Surrogate-model predictions

Compound & Symmetry & System & Functional & Remark & +3/+2 level relative to the VBM [eV] \\
\hline
monoclinic HfO2 & P21/c & Hf on O's site next to interstitial Cu & ML-estimated HSE06 & shallow levels aren't counted & 3.42 \\